compound	method	remark	interfacial work of separation [J m-2]
Na₂Pd(OH)₆ homobilayer	ML-r²SCAN+rVV10	this method failed a lab check	0.602
PdS₂ homobilayer	ML-r²SCAN+rVV10	this method failed a lab check	0.400
CaI₂ homobilayer	ML-r²SCAN+rVV10	this method failed a lab check	0.163
Na₂Zr(OH)₆ homobilayer	ML-r²SCAN+rVV10	this method failed a lab check	0.453
AgInP₂Se₆ homobilayer	ML-r²SCAN+rVV10	this method failed a lab check	0.266
GaTiTe homobilayer	ML-r²SCAN+rVV10	this method failed a lab check	0.398
bilayer Ta3SGe7	ML-r²SCAN+rVV10	this method failed a lab check	0.420
Cu₂WS₄ homobilayer	ML-r²SCAN+rVV10	this method failed a lab check	0.274
bilayer NbSnSe5	ML-r²SCAN+rVV10	this method failed a lab check	0.331
LuTe₃ homobilayer	ML-r²SCAN+rVV10	this method failed a lab check	0.391
Zr₂PS₂ homobilayer	ML-r²SCAN+rVV10	this method failed a lab check	0.327
ThS₃ homobilayer	ML-r²SCAN+rVV10	this method failed a lab check	0.279
GaOBr homobilayer	ML-r²SCAN+rVV10	this method failed a lab check	0.215
bilayer TaSe2	ML-r²SCAN+rVV10	this method failed a lab check	0.359
bilayer CaI2O4	ML-r²SCAN+rVV10	this method failed a lab check	0.448
VNi₂Te₂ homobilayer	ML-r²SCAN+rVV10	this method failed a lab check	0.381
La₂PBr₂ homobilayer	ML-r²SCAN+rVV10	this method failed a lab check	0.203
PbAs₂Se₄ homobilayer	ML-r²SCAN+rVV10	this method failed a lab check	0.323
Co₂TaTe₂ homobilayer	ML-r²SCAN+rVV10	this method failed a lab check	0.380
bilayer WIrTe4	ML-r²SCAN+rVV10	this method failed a lab check	0.392
bilayer GeS	ML-r²SCAN+rVV10	this method failed a lab check	0.461
bilayer Zr2Se3	ML-r²SCAN+rVV10	this method failed a lab check	0.352
SnCPH₃O₃ homobilayer	ML-r²SCAN+rVV10	this method failed a lab check	0.205